Estimated by a model fitted to DFT

compound & space group & case & method & result \\
\hline
HfO2 & - & interstitial Pd atom [0], polar orthorhombic & ML-r2SCAN & migration enthalpy 1.22 eV \\
zinc-blende InP & - & Ni_int in charge state 0 & ML-r2SCAN & migration barrier 0.74 eV \\
YF3 & Pnma & Sc interstitial in charge state +3, orthorhombic & ML-HSE06 & activation energy for migration 1.91 eV \\
SnO & P4/nmm & interstitial Ta with charge +1, tetragonal & surrogate r2SCAN & kinetic barrier to long-range diffusion 1.17 eV \\
YOF & - & interstitially diffusing Lu, q = +3, rhombohedral & ML-predicted r2SCAN & diffusion barrier 2.37 eV \\
Si$_2$N$_2$O & Cmc2$_1$, orthorhombic & interstitial vanadium diffusion, orthorhombic, charge state +3 & surrogate HSE & migration barrier 0.88 eV \\
SiC & P63mc & vacancy-mediated Mo diffusion, 4H, on Si's site, paired with a vacancy of Si, charge +2 & ML-estimated r2SCAN & energy barrier for diffusion (excluding formation) 5.4 eV \\
Al2O3 & C2/m & As migration by the vacancy mechanism, θ-phase, on O's site, paired with a vacancy of O, charge +1 & ML-estimated r2SCAN & migration barrier 2.68 eV \\
NiSi2 & Fm-3m & O migration by the vacancy mechanism, fluorite-type, on Si's site, paired with a vacancy of Si & ML-predicted r2SCAN & migration barrier 1.9 eV \\
Ir & Fm-3m & B interstitial, fcc & estimated r2SCAN & migration barrier 1.38 eV \\
wurtzite GaN & - & P interstitial in the +1 charge state & ML-predicted r2SCAN & migration barrier 1.2 eV \\
LaAlO3 & R-3c & H migration by the interstitial mechanism, rhombohedral, charge +1 & ML-estimated r2SCAN & energy barrier for diffusion (excluding formation) 0.51 eV \\